# Neural-network predictions for known or invented materials (not first-principles results)

When the Bi2GeTe4(0001) (R-3m)/Y2O3(110) (Ia-3) heterojunction is calculated with ML-r2SCAN+rVV10 with HSE06 band edges, the Ev(film) - Ev(substrate) is 1.34 eV.
When Cs4NaLiSb2 (Pm) is calculated with ML-r²SCAN, the shear modulus is 5.2 GPa.
When Pr on Ba's site in Ba2FeNbO6 (Fm-3m) is calculated with ML-r2SCAN with HSE06 band edges (remark: further charges may be stable; 4f levels left out), the E(+/0) - E_VBM is 3.37 eV.
We ran ML-r²SCAN on a neutral C vacancy in Th2FeC2 (I4/mmm) (C-rich) and found that its formation energy E_f is 1.55 eV.